According to ML-r²SCAN, non-crystalline Co78B17W5 (remark: a learned potential made the glass) has a per-atom formation energy of 0.08 eV atom⁻¹.

At the ML-r2SCAN+rVV10 level, In62B35H3 glass (2.066 g/cc) (remark: a learned potential made the glass) shows a per-atom formation energy of 0.17 eV atom⁻¹.